Ca0.5Pb0.5Hf0.25Sn0.75O3/KSb0.75Ta0.25O3 heterojunction grown on BaTi0.5Ge0.5O3(001); an ML model of a dielectric-dependent hybrid with spin–orbit coupling (remark: this method failed a lab check); conduction band discontinuity ΔE_c (positive if higher in KTa0.25Sb0.75O3) -2.39 eV
SiGe (110)–Pt3Sn interface; ML-r2SCAN with HSE06 band edges (remark: this method failed a lab check); electron injection barrier 0.80 eV